Estimated by a model fitted to DFT

ML-predicted HSE06 run on zinc-blende SiGe [F-43m], one B atom in place of a host Ge atom adjacent to a single Pt atom replacing Si, an ordered alloy finished: binding energy of the complex formed via B_Ge(-1) + Pt_Si(+2) → B_Ge–Pt_Si(+1) = 0.63 eV